Estimates for ideal, clean interfaces

| compound | functional | remark | result |
|---|---|---|---|
| Rh (001)–LaPO$_{4}$ (001) (monazite structure) interface | ML-predicted r²SCAN+rVV10 | this method failed a lab check: a work of adhesion's change between two substrates | ideal work of separation (W$_{sep}$) 1 J m⁻² |
| hexagonal Ti (0001) with a cubic HoTl (110) overlayer | ML-predicted r²SCAN+rVV10 | - | separation work 3 J m⁻² |
| W(110) on InTaO4(010) (wolframite structure) | ML-predicted r²SCAN+rVV10 | this method failed a lab check: a work of adhesion's change between two substrates | ideal work of separation (W$_{sep}$) 2.3 J m⁻² |
| rhombohedral RbDyS$_{2}$ (0001) with a tetragonal PtS (100) overlayer | ML-predicted r²SCAN+rVV10 | - | separation work 0.7 J m⁻² |
| Cmmm Ta5B6(010) on Pnnm CuSe2(101) | ML-predicted r²SCAN+rVV10 | - | separation work 2.3 J m⁻² |
| Pm-3m FeCo(110) on Fm-3m AgBr(100) | ML-predicted r²SCAN+rVV10 | this method failed a lab check: work of separation | separation work 1.3 J m⁻² |
| orthorhombic NiSi (001) with a cubic MgCu$_{2}$ (111) overlayer | ML-predicted r²SCAN+rVV10 | - | separation work 3 J m⁻² |
| cubic Au (100) with an orthorhombic FeAl$_{6}$ (001) overlayer | ML-predicted r²SCAN+rVV10 | - | separation work 3.1 J m⁻² |
| orthorhombic Nd$_{2}$S$_{3}$ (101) with a tetragonal BaTiO$_{3}$ (110) overlayer | ML-predicted r²SCAN+rVV10 | - | separation work 0.9 J m⁻² |
| P42/mnm TaO2(100) on I4/mcm Nb5Si3(101) | ML-predicted r²SCAN+rVV10 | - | separation work 2.4 J m⁻² |
| Cd (0001)–Ni$_{2}$B (101) (CuAl2 structure) interface | ML-predicted r²SCAN+rVV10 | this method has passed no lab check, and failed one on pairs that react | ideal work of separation (W$_{sep}$) 2.5 J m⁻² |
| RuAl (110)–LaScO$_{3}$ (100) (orthorhombic perovskite structure) interface | ML-predicted r²SCAN+rVV10 | this method failed a lab check: a work of adhesion's change between two substrates | ideal work of separation (W$_{sep}$) 1.6 J m⁻² |
| P63/mmc Sm(0001) on Pmmn Cu3Sn(100) | ML-predicted r²SCAN+rVV10 | - | separation work 2.6 J m⁻² |
| hexagonal Os (0001) with a hexagonal LaGa$_{2}$ (0001) overlayer | ML-predicted r²SCAN+rVV10 | - | separation work 3.7 J m⁻² |
| cubic RbBr (110) with a rhombohedral KYS$_{2}$ (10$\bar{1}$4) overlayer | ML-predicted r²SCAN+rVV10 | - | separation work 0.3 J m⁻² |
| orthorhombic Gd$_{3}$NbO$_{7}$ (010) with a rhombohedral LaAlO$_{3}$ (01$\bar{1}$2) overlayer | ML-predicted r²SCAN+rVV10 | - | separation work 3.1 J m⁻² |
| cubic V$_{3}$Si (110) with a cubic PdGa (100) overlayer | ML-predicted r²SCAN+rVV10 | - | separation work 3.9 J m⁻² |
| cubic ZrO$_{2}$ (110) with a hexagonal Cd (10$\bar{1}$1) overlayer | ML-predicted r²SCAN+rVV10 | this method failed a lab check: work of separation | separation work 0.8 J m⁻² |
| monoclinic HgCdO$_{2}$ (100) with a tetragonal Hf$_{3}$Si$_{2}$ (110) overlayer | ML-predicted r²SCAN+rVV10 | this method failed a lab check: work of separation | separation work 4.5 J m⁻² |
| hexagonal Re (0001) with a rhombohedral Bi$_{3}$Se$_{4}$ (0001) overlayer | ML-predicted r²SCAN+rVV10 | - | separation work 2.4 J m⁻² |
| Mg (0001)–KBr (110) (rock salt structure) interface | ML-predicted r²SCAN+rVV10 | this method failed a lab check: a work of adhesion's change between two substrates | ideal work of separation (W$_{sep}$) 0.3 J m⁻² |
| hexagonal BaAgSb (10$\bar{1}$0) with a cubic Ni (100) overlayer | ML-predicted r²SCAN+rVV10 | this method failed a lab check: work of separation | separation work 1.6 J m⁻² |
| orthorhombic Mg$_{2}$SiO$_{4}$ (100) with an orthorhombic NbB (001) overlayer | ML-predicted r²SCAN+rVV10 | this method failed a lab check: work of separation | separation work 1.6 J m⁻² |
| Pt(001) on TiSi2(001) (C49 structure) | ML-predicted r²SCAN+rVV10 | this method has passed no lab check, and failed one on pairs that react | ideal work of separation (W$_{sep}$) 5.2 J m⁻² |